Estimates, from a fitted model

# ML-estimated optical refractive index; ML-estimated thermal conductivity [W m⁻¹ K⁻¹]; ML-estimated Debye temperature [kelvins]; ML-estimated volume per atom [Å³/atom]
WO0.5Se1.5 is 3.6 14.6 231 18.62
SrZrSeO6 (P312) is 1.8 3.76 433 13.79
CuSr(OsO3)2 is 2.2 3.07 360 11.83
RbAlBP2LiS9 is 2.1 1.13 264 22.9
MgH12SeO9 is 1.5 1.26 385 9.24
Rb2Ba2(SO4)3 is 1.6 1.23 287 15.79
Li2Al3PO8 (P-1) is 1.6 3.40 667 10.76
Nd2Ti2Se2O5 is 2.7 2.47 354 16.18
PbSe0.92S0.08 is 5.0 1.40 167 28.5
Rb2Sr2S3O12 is 1.6 1.15 307 15.27
SrAg2Mg(PO4)2 is 1.8 1.49 412 12.42
CsAu2Br7 is 2.3 0.364 101 33.2
K12Sc2Cu3O12 is 1.8 1.54 324 18.04
SnH8O2F6 is 1.4 0.99 262 9.96
SrAu(IO3)5 is 2.0 1.15 215 16.04
Cs2NiS2O8 is 1.6 1.80 282 16.61
Ba2Tm2Se5 is 2.5 1.04 213 29.6
BiPdVO6 is 2.8 2.78 350 12.58
NaZnF3(H2O)2 is 1.4 1.59 378 9.63
Fe2(TeO4)3 (R-3) is 2.2 7.9 477 12.01
RbNaMoO4 is 1.6 1.65 273 17.63
Tb2Ti3Cd3S12 is 3.0 0.87 287 21.3
Mg0.79Pt0.21CoF4 is 1.5 3.19 448 11.67
Sm3Tl2F11 is 1.6 1.31 252 15.97